# Surrogate-model predictions (not calculations)

| Compound | Symmetry | Theory | C66 [GPa] |
|---|---|---|---|
| Ta6Ir5Rh | C2/m | ML-r²SCAN | 128.6 |
| CaTiF5 | C2/c | ML-r2SCAN+U | 13.3 |
| YCu3Al2 | Cmmm | ML-r²SCAN | 65.8 |
| La2RuGa8 | P4/mmm | ML-r²SCAN | 46.5 |
| SrCrON | P4/mmm | ML-r²SCAN | 112.5 |
| FeSi5In2 | I4/mmm | ML-r²SCAN | 49.7 |
| DyPtSi | Pnma | ML-r²SCAN | 56.1 |
| Sc3NbRu4 | I4/mmm | ML-r²SCAN | 66.2 |
| CaZn4Sb8 | I4/mmm | ML-r²SCAN | 17.7 |
| N2H6MnO6P | Fddd | ML-r2SCAN+U+rVV10 | 26.1 |
| LaCu2Te2Se6 | P-1 | ML-r2SCAN+rVV10 | 14.3 |
| Y6AlGa3Cu2Pt3 | Imm2 | ML-r²SCAN | 56.2 |
| Sc2MnNbRh | P4/mmm | ML-r²SCAN | 46.0 |
| Ca5Ni4Ge | P4/mmm | ML-r²SCAN | 26.1 |
| MgZr6N4 | Cmcm | ML-r²SCAN | 113.9 |
| Zr6Co5O | C2/m | ML-r²SCAN | 61.9 |